Learned estimates of DFT results:

ML-r²SCAN run on CuMg₂P₂N₅ (C222₁, orthorhombic) finished: electronic permittivity by r2SCAN = 4.76
ML-HSE06 run on K₂Li(NH₂)₃ (P4₂/m, tetragonal) finished: electronic permittivity = 2.53
ML-HSE06 run on Ac₂AmTlS₆ (Pmn2₁, orthorhombic) finished: electronic permittivity = 6.95
ML-r²SCAN run on BaZnAs4Pd2O12 (Cm) finished: electronic permittivity = 3.87